Estimated by a model fitted to DFT

ML-estimated HSE06 predicts that the +3 state of Br_i in β-Ga2O3 has a migration barrier of 0.82 eV.
surrogate r2SCAN gives interstitial W atoms in the +1 charge state in LaAlO3 (R-3c) (rhombohedral) a migration barrier of 1.66 eV.
surrogate HSE06 predicts that Sc migration by the interstitial mechanism in SiO2 (P3221) (α-quartz, charge +3) has a migration energy of 0.4 eV.
ML-estimated HSE06 gives Bi_i, q = +5 in Al2O3 (C2/m) (θ-phase) a hopping barrier for long-range diffusion of 2.58 eV.
surrogate r2SCAN gives interstitial nitrogen diffusion in SrTiO3 (I4/mcm) (tetragonal, charge -3) a migration enthalpy of 1.55 eV.
ML-estimated HSE06 gives Sr on interstitial sites [+2] in AlN (wurtzite) a migration barrier of 1.18 eV.
ML-predicted HSE06 predicts that diffusing Zr interstitials in the +4 charge state in wurtzite GaN has a long-range migration barrier of 1.76 eV.
ML-estimated r2SCAN predicts that the +3 state of N(O) diffusing via V(O) in rhombohedral LiTaO3 has a migration energy of 1.73 eV.
ML-r2SCAN gives the Ta interstitial with charge +2 in CdTe (F-43m) (zinc-blende) a migration barrier of 1.29 eV.
ML-HSE06 gives interstitial Mn atoms [+3] in zinc-blende InP an energy barrier for diffusion (excluding formation) of 1.18 eV.
ML-estimated r2SCAN predicts that interstitial Ti diffusion in ZnO (P63mc) (wurtzite, charge +2) has a migration energy of 1.13 eV.
ML-estimated r2SCAN gives Au hopping via vacancies in Rh (Fm-3m) (fcc, on Rh's site, paired with a vacancy of Rh) a long-range migration barrier of 1.85 eV.